README: all listed values are machine-learned estimates of what the stated method would give and should not be cited as calculations or measurements. Some random noise has been added.

As for a single GeSn2V defect in elemental silicon-I, the vacancy-dopant cluster binding energy (amount by which the neutral cluster lies below all its isolated neutral parts) with ML-predicted HSE06 comes out at 2.32 eV.
Entry for one Mn atom in an interstitial position at the junction of Cr3Si and Si (100) (remark: an idealized interface): ML-predicted r2SCAN interface segregation energy (referenced to the dopant inside the semiconductor, negative if the best interface site attracts it) = -2.54 eV.
According to ML-predicted r2SCAN, the interface segregation energy (lowest-energy interface site minus semiconductor bulk site) for an interface between HfSi (FeB type) and SiGe (110) containing Te on a host lattice site (remark: an idealized interface) equals about -2.39 eV.
When N at a site normally held by Si at the interface of Si (111) with an overlayer of PtGe (MnP type) (remark: an idealized interface) is treated with ML-predicted r2SCAN, the interface segregation energy (referenced to the dopant inside the semiconductor, negative if the best interface site attracts it) is -1.7 eV.
The table lists the ML-predicted r2SCAN energy of segregation (dopant at the optimal interface site minus dopant in the semiconductor) for the a-Zr0.9Al0.1O1.95/Si (100) heterointerface hosting In substituting for Si (remark: an idealized interface; a learned potential made the glass) as about 0.3 eV.
For the dopant segregation energy of the Mn_i defect at the plane of contact between a-TiO2 and Si (100) (remark: an idealized interface; a learned potential made the glass), ML-predicted r2SCAN yields 0.0 eV.
The short answer is that the ML-predicted r2SCAN relaxed separation energy per unit area for the Bi (0001)/NiGe (011) (MnP structure) stack with a sheet density of 7.0e14 S atoms per cm² between the layers (remark: not checked against measurements) is 0.21 J/m^2.
We report the ML-predicted r2SCAN relaxed work of separation for the Cr (110)/Ta2C (0001) (anti-CdI2 structure) boundary decorated with 4.4e14 atoms/cm² of H (remark: not checked against measurements) as 5.2 J/m^2.
In the case of interstitial Ta at the buried interface of Bi (arsenic type)-covered Ge (100) (remark: an idealized interface), the bulk-to-interface transfer energy (dopant energy at the best interface site minus that in the semiconductor) from ML-predicted r2SCAN is -1.3 eV.
With exchange and correlation described by ML-predicted r2SCAN, the segregation energy per dopant atom for the Cu interstitial at the buried interface of PtGe-covered Si (111) (remark: an idealized interface) is -1.4 eV.
The ML-predicted HSE06 pair binding energy for neutral pair from neutral constituents (energy cost of separating the pair) for a vacancy of O next to interstitial Mo in wurtzite ZnO (P63mc) is 1.7 eV.
Note on one Pd atom in an interstitial position at the a-Al2Hf2O7/Si (100) interface (remark: an idealized interface; a learned potential made the glass): interface segregation energy (lowest-energy interface site minus semiconductor bulk site) with ML-predicted r2SCAN is about 0.1 eV.
The ML-predicted HSE06 prediction for the pairing energy (> 0 is attractive) for neutral defects of the C-Sn pair (C_Si–Sn_Si) in diamond cubic Si (#227) is about 0.8 eV.
